Ti3Re deposited on a-ZrO2 by ML-r2SCAN (remark: a learned potential made the glass; this method failed a lab check) => gate electrode EWF 3.74 eV
crystalline MoSc on amorphous HfSiO4 by ML-r2SCAN (remark: a learned potential made the glass; this method failed a lab check) => gate electrode EWF 3.75 eV
MoNi deposited on a-ZrO2, interfacial oxygen 7 nm⁻² by ML-r2SCAN (remark: a learned potential made the glass; this method failed a lab check) => gate electrode EWF 4.84 eV
SnBe deposited on a-HfO2 by ML-r2SCAN (remark: a learned potential made the glass; this method failed a lab check) => gate electrode EWF 3.70 eV
crystalline Ta3ZrN4 deposited on a-ZrO2, interfacial oxygen 2 nm⁻² by ML-r2SCAN (remark: a learned potential made the glass; this method failed a lab check) => gate electrode EWF 3.98 eV
crystalline Zr3Hf deposited on a-ZrO2 by ML-r2SCAN (remark: a learned potential made the glass; this method failed a lab check) => gate electrode EWF 3.57 eV
Nb3W deposited on a-HfO2, interfacial oxygen 2 nm⁻² by ML-r2SCAN (remark: a learned potential made the glass; this method failed a lab check) => gate electrode EWF 3.88 eV
Sr3Sb on amorphous HfO2 by ML-r2SCAN (remark: a learned potential made the glass; this method failed a lab check) => gate electrode EWF 3.20 eV
W3Ru deposited on a-Al2O3 by ML-r2SCAN (remark: a learned potential made the glass; this method failed a lab check) => gate electrode EWF 4.19 eV
AlPt deposited on a-HfSiO4, interfacial oxygen 2 nm⁻² by ML-r2SCAN (remark: a learned potential made the glass; this method failed a lab check) => gate electrode EWF 4.63 eV
In3Ba deposited on a-Al2O3 by ML-r2SCAN (remark: a learned potential made the glass; this method failed a lab check) => gate electrode EWF 3.34 eV
crystalline Ir3Cu deposited on a-ZrO2 by ML-r2SCAN (remark: a learned potential made the glass; this method failed a lab check) => gate electrode EWF 4.87 eV